Surrogate-model predictions for possibly hypothetical materials

Sr4FeTi3O12 [Im-3m] was studied in ML-r2SCAN meta-GGA, where its mean sound speed equals 5.09 km/s.
Dy5SnS5 [C2/m] was studied in ML-r²SCAN+rVV10, where its mean sound speed equals 2.95 km/s.
Within ML-r2SCAN meta-GGA, CrTaN2 [P6_3/mmc] is found to have a mean sound speed of 4.71 km/s.
Within ML-r²SCAN+rVV10, In4SbTe2 [C2/m] is found to have a mean sound speed of 1.64 km/s.
TiZn5As [P4/mmm] was studied in ML-r2SCAN meta-GGA, where its mean sound speed equals 2.72 km/s.
Within ML-r2SCAN meta-GGA, Ni2AlSi [Fm-3m] is found to have a mean sound speed of 3.68 km/s.
Ti4C3N [C2] was studied in ML-r2SCAN meta-GGA, where its mean sound speed equals 7.08 km/s.
Na2SO3 [P-3m1] was studied in ML-r2SCAN meta-GGA, where its mean sound speed equals 3.27 km/s.
Y2Sc2BiP [I4mm] was studied in ML-r2SCAN meta-GGA, where its mean sound speed equals 3.14 km/s.
Within ML-r2SCAN meta-GGA, Ni2CrIr5B2 [P4/mbm] is found to have a mean sound speed of 3.11 km/s.
Sm2RhY3 [P6/mmm] was studied in ML-r2SCAN meta-GGA, where its mean sound speed equals 2.12 km/s.
Cr6O2N [P-31m] was studied in ML-r2SCAN meta-GGA, where its mean sound speed equals 4.59 km/s.